Within ML-r2SCAN+rVV10, KAuBr3 [P21/c] is found to have a predicted change in band gap per unit volumetric strain of 3.71 eV.